Nb3Al2Cr3B5 (Pmn21, #31) by ML-r2SCAN meta-GGA → compression modulus 215 GPa
InCuPt15Rh11 (Pm) by ML-r2SCAN meta-GGA → compression modulus 256 GPa